Approximate values from a learned model for materials that may not exist (not first-principles results).

Compound & Space group & Theory & Result \\
\hline
TaInGe2O8 & P-1 & ML-DFT (r2SCAN) & effective mass of electrons along the crystallographic c axis 0.49 m_0 \\
Cs$_5$PuH$_6$ & C2/m, no. 12 & ML-r²SCAN+U & saturation magnetization 0.168 T \\